A fitted model's guesses (not first-principles results):

glassy Mo18Ge14Te16Se52 (at.%) by ML-r2SCAN (remark: a learned potential made the glass) → DC dielectric constant 13
glassy SiO2–ZrO2–HfO2 (49 mol% SiO2, 35 mol% ZrO2, 16 mol% HfO2) by ML-r2SCAN (remark: a learned potential made the glass) → DC dielectric constant 10